Ba10Sn3Ge2Te12S8 in P63mc; ML-HSEsol; electronic permittivity: 6.28
GdV14In3Si7O34 in P21; ML-DFT (r2SCAN); electronic permittivity by r2SCAN: 4.65
NiGeS2 in P1; ML-r2SCAN+U and HSE06; electronic permittivity: 12.1
Se2H9N4NaO3S in P-1; ML-r2SCAN and r2SCAN+rVV10; electronic permittivity: 3.02
SmYTi2O7 in P21/m; ML-hybrid DFT (HSE06); electronic permittivity: 4.59
Sr2LaWF14 in C2/m; ML-HSE06, on the structure from r2SCAN; electronic permittivity in HSE06: 2.46
Si3As2O9 in P1; ML-hybrid DFT (HSE06); electronic permittivity: 2.61
Li2BaSnTe4 in I-42m; ML-DFT (r2SCAN); electronic permittivity by r2SCAN: 6.74
Mg5Zn4O9 in Cmc21; ML-DFT (r2SCAN); electronic permittivity by r2SCAN: 3.33
Gd2Si2O7 in Fd-3m; ML-hybrid DFT (HSE06); electronic permittivity: 3.83
Cs5RbYScCl12 in Fm-3m; ML-r2SCAN and r2SCAN+rVV10; electronic permittivity: 2.59
TmMg2InAg2Te6 in C2/c; ML-hybrid DFT (HSE06); electronic permittivity: 8.7
SrV4O9 in P4/n; ML-DFT (r2SCAN); electronic permittivity: 3.87
UCu2O2 in I41/amd; ML-hybrid DFT (HSE06); electronic permittivity: 7.89
KAgO in I4/mmm; ML-hybrid DFT (HSE06); electronic permittivity: 3.32
La5GdO8 in P3m1; ML-r2SCAN and r2SCAN+rVV10; electronic permittivity: 5.99